Estimated by a model fitted to DFT

| crystal | functional | remark | work of separation [J/m²] |
|---|---|---|---|
| tetragonal HfH2(101) on a hexagonal CaIn2P2(0001) substrate | ML-r2SCAN+rVV10 | this method failed a lab check: work of separation | 1.6 |
| Fm-3m PbS(100) on P-3m1 TiS2(0001) | ML-r2SCAN+rVV10 | - | 0.5 |
| Fm-3m YSe(100) on Immm V3B4(110) | ML-r2SCAN+rVV10 | - | 2.2 |
| Ba(110) on Pb-ended PbTiO3(100) (tetragonal perovskite structure) | ML-r2SCAN+rVV10 | this method failed a lab check: a work of adhesion's change between two substrates | 0.9 |
| cubic PtSn2(110) on a rhombohedral InF3(10-14) substrate | ML-r2SCAN+rVV10 | this method failed a lab check: work of separation | 0.7 |
| P6/mmm LaZn5(0001) on R-3c Ni3C(10-14) | ML-r2SCAN+rVV10 | - | 3.9 |
| cubic LaPd3(100) on a cubic RbI(100) substrate | ML-r2SCAN+rVV10 | this method failed a lab check: work of separation | 0.6 |
| tetragonal ScVO4(100) on a cubic BAs(111)A substrate | ML-r2SCAN+rVV10 | - | 1.5 |
| ε-ZnO2H2(001) on a hexagonal GaN(10-10) substrate | ML-r2SCAN+rVV10 | - | 1.9 |
| TaN(10-10) [P-6m2] on a cubic GeTe(100) substrate | ML-r2SCAN+rVV10 | this method failed a lab check: work of separation | 1 |
| A15 Cr3Si(100) on a rock-salt PaAs(100) substrate | ML-r2SCAN+rVV10 | - | 3.1 |
| P63/mmc Ti3Al(0001) on R-3m Ba3As2O8(0001) | ML-r2SCAN+rVV10 | this method failed a lab check: work of separation | 0.9 |
| hexagonal YGa2(0001) on a fcc Co(111) substrate | ML-r2SCAN+rVV10 | - | 3.2 |
| Hf(0001) on LiTaO3(10−10) (lithium niobate structure) | ML-r2SCAN+rVV10 | this method failed a lab check: a work of adhesion's change between two substrates | 2.7 |
| Sr(111) on Pd2Si(10−11) (Fe2P structure) | ML-r2SCAN+rVV10 | this method has passed no lab check, and failed one on pairs that react | 2.3 |
| tetragonal Cu2S(101) on a cubic AlAs(100) substrate | ML-r2SCAN+rVV10 | - | 1.2 |
| cubic Fe(100) on a PuBr3-type DyCl3(010) substrate | ML-r2SCAN+rVV10 | this method failed a lab check: work of separation | 0.7 |
| hexagonal TiB2(10-11) on a tetragonal Ti2N(210) substrate | ML-r2SCAN+rVV10 | - | 4.1 |
| fcc Rh(100) on an α-B6O(10-11) substrate | ML-r2SCAN+rVV10 | this method failed a lab check: work of separation | 3.8 |
| L12 ThRh3(100) on a L12 VIr3(100) substrate | ML-r2SCAN+rVV10 | - | 6.1 |
| tetragonal Zr3GeO8(001) on an ε-ZnO2H2(101) substrate | ML-r2SCAN+rVV10 | - | 0.9 |
| P-3m1 TiSe2(0001) on C2/m TaSb2(20-1) | ML-r2SCAN+rVV10 | - | 0.4 |
| orthorhombic GeSe(001) on an orthorhombic YF3(010) substrate | ML-r2SCAN+rVV10 | - | 0.2 |
| hexagonal NbB2(10-11) on a cubic Ir(110) substrate | ML-r2SCAN+rVV10 | - | 4.6 |
| α-Pt2Si(101) on a CsCl-type NdZn(111) substrate | ML-r2SCAN+rVV10 | - | 3.2 |
| hexagonal WB2(0001) on a rhombohedral Ga2O3(0001) substrate | ML-r2SCAN+rVV10 | this method failed a lab check: work of separation | 2.9 |
| I4/mmm Pr2O2Te(101) on I4/mmm Bi2O2Te(101) | ML-r2SCAN+rVV10 | - | 1.3 |
| tetragonal FeNi(101) on a rhombohedral MgTiO3(0001) substrate | ML-r2SCAN+rVV10 | this method failed a lab check: work of separation | 1.3 |
| Ti-terminated CaTiO3(010) (orthorhombic perovskite structure)/Pd(001) interface | ML-r2SCAN+rVV10 | this method failed a lab check: a work of adhesion's change between two substrates | 1.5 |
| cubic HoTl(110) on a fcc Ni(110) substrate | ML-r2SCAN+rVV10 | - | 3.5 |
| hexagonal YB2(11-20) on a δ-NbN(100) substrate | ML-r2SCAN+rVV10 | - | 2.4 |
| α2-Ti3Al(10-10) on a cubic LaZn(110) substrate | ML-r2SCAN+rVV10 | - | 2.6 |